Estimated by a model fitted to DFT

cubic Y2O3 (space group Ia-3), N on O's site next to N on O's site / estimated HSE06 / energy released by the reaction N_O(0) + N_O(0) → N_O–N_O(0) 0.96 eV
4H-SiC (space group P63mc), Na atom occupying a C site paired with a S_C substitution / surrogate HSE06 / stabilization energy of the pair in Na_C(-1) + S_C(+2) → Na_C–S_C(+1) 1.44 eV
ferroelectric orthorhombic HfO2, carbon at an oxygen site next to an extra, interstitial sodium atom / estimated HSE06 / E_B (neutral) 3.14 eV
wurtzite GaN, nearest-neighbour pair of C on the Ga sublattice and substitutional Y on the Ga site / ML-HSE06 (remark: shallow levels aren't counted) / E(+2/+1) − E_VBM 0.35 eV
monoclinic ZrO2 (space group P21/c), complex of Nb at a site normally held by Zr and Nb occupying one Zr site at nearest-neighbour separation / ML-predicted HSE06 / binding energy (positive if they attract) (Nb_Zr(0) + Nb_Zr(0) → Nb_Zr–Nb_Zr(0)) 0.12 eV
MgO (space group Fm-3m), vacancy of O next to interstitial vanadium (V, which isn't a vacancy) / ML-estimated hybrid DFT (HSE06) (remark: shallow levels aren't counted) / transition level above valence band (0/-1) 6.41 eV
wurtzite AlN, Mg interstitial in the 0 charge state / ML-predicted HSE06 / migration barrier 1.29 eV
2H-MoS2, complex of zinc replacing a molybdenum atom and a hydrogen atom at an interstitial site / ML-estimated HSE06 (remark: shallow levels aren't counted) / position of the -1/-2 level above the VBM 1.07 eV
In0.5Ga0.5As, with In and Ga in alternate (001) planes (the real alloy is mostly random), Ge on Ga's site next to Sn on In's site / ML-HSE06 / neutral binding energy -0.28 eV
zinc-blende GaAs, F on As's site next to F on As's site / ML-estimated HSE06 / binding energy of the neutral pair 1.38 eV
GaP (space group F-43m), interstitial Br diffusion, zinc-blende, charge -1 / ML-HSE06 / migration barrier 0.94 eV
crystalline InGaZnO4, with Ga and Zn ordered in rows, Be atom occupying an In site paired with a Sn_Ga substitution / ML-predicted HSE06 / energy gain upon Be_In(+1) + Sn_Ga(+1) → Be_In–Sn_Ga(+2) -0.05 eV
HfZrO4 (space group Pc), nearest-neighbor pair of a Li_i interstitial and Si on the O site, an ordered alloy / ML-predicted HSE06 / complex binding energy, Si_O(+4) + Li_i(+1) → Si_O–Li_i(+5) -0.22 eV
InP (space group F-43m), Cl on the P site paired with a P vacancy, q = -1, zinc-blende / ML-predicted r2SCAN / migration energy 2.28 eV
α-Al2O3, Cu interstitial paired with an O_i interstitial / ML-HSE06 (remark: shallow levels aren't counted) / -1/-3 thermodynamic level (from VBM) 7.84 eV
cubic GaSb, Si-on-Sb substitution and S substituting for Sb side by side / ML-HSE06 / binding energy of the 0 complex 0.19 eV
zinc-blende CdTe, single Se atom replacing Te immediately neighbouring Na on the Cd sublattice / estimated HSE06 / pair binding energy (Na_Cd(-1) + Se_Te(0) → Na_Cd–Se_Te(-1)) 0.29 eV
diamond cubic Si (space group Fd-3m), vacancy left by a missing Si atom in the first coordination shell of C at an interstitial site / estimated HSE06 / energy gain upon v_Si(-1) + C_i(0) → v_Si–C_i(-1) 3 eV
BAs, mobile interstitial Pd, q = 0, zinc-blende / surrogate r2SCAN / diffusion barrier 1.08 eV
bixbyite In2O3, Li on In's site next to interstitial O / surrogate HSE06 / complex binding energy for total charge 0 2.43 eV
sinoite (disilicon dinitride oxide), complex formed by the vanadium interstitial and N on the O site / ML-predicted HSE06 hybrid DFT / binding energy (positive if they attract) (N_O(-1) + vanadium_i(+2) → N_O–vanadium_i(+1)) 2.78 eV
β-Ga2O3 (space group C2/m), C_O-Cr_i pair / surrogate HSE06 / binding energy of the pair in charge state 0 1.93 eV
beta-Si3N4, nearest-neighbor pair of a Si_i interstitial and a Ti atom occupying a Si site / ML-HSE06 (remark: shallow levels aren't counted) / transition level for -3/-4 relative to the VBM 5.64 eV
cubic diamond (C), substitutional Mg on the C sublattice beside K on the C site / ML-estimated HSE06 / stabilization energy of the pair in K_C(+1) + Mg_C(+1) → K_C–Mg_C(+2) 7.47 eV
fluorite CaF2, N in place of one F atom next to a Ca atom at an interstitial site / ML-HSE06 / binding energy (positive if they attract) (N_F(+2) + Ca_i(+2) → N_F–Ca_i(+4)) -1.26 eV
α-quartz SiO2, H_i defect directly beside Fe at an interstitial site / ML-predicted HSE06 / binding energy (positive if they attract) (Fermi level at the conduction band's bottom) 0.46 eV
wurtzite BeO (space group P63mc), complex of a carbon interstitial and a Na_i interstitial / estimated HSE06 (remark: shallow levels aren't counted) / location of ε(+2/+1) above the valence band edge 3.33 eV
Nb, S(Nb) diffusing via V(Nb), bcc / ML-predicted r2SCAN / migration barrier 1.1 eV
rutile SnO2, K_int^+1 / estimated r2SCAN / energy barrier for diffusion (excluding formation) 0.31 eV
rutile GeO2, nearest-neighbor pair of a Ta_Ge substitution and P replacing a Ge atom / ML-predicted HSE06 (remark: shallow levels aren't counted) / thermodynamic charge transition level (+2/0) from the valence band 3.04 eV
SiGe (space group F-43m), Cr migration by the interstitial mechanism, ordered zinc-blende, charge +3 / ML-predicted r2SCAN / long-range migration barrier 1.25 eV
hexagonal La2O3, Ta on La's site next to interstitial O / ML-predicted HSE06 (remark: shallow levels aren't counted) / distance of the 0/-1 level below the conduction band 0.69 eV